{"compound": "GaSb0.6875As0.3125/In0.1875Ga0.8125As0.9375Sb0.0625 on AlP(001)", "method": "ML-HSE06 + spin-orbit coupling", "remark": "this method failed a lab check", "electron barrier from GaAs0.3125Sb0.6875 into In0.1875Ga0.8125As0.9375Sb0.0625 [eV]": -0.1}
{"compound": "amorphous 51.1BaO–35.2HfO2–13.6Ta2O5 (mol%)", "method": "ML-r2SCAN+rVV10", "remark": "a learned potential made the glass", "elastic modulus [GPa]": 64}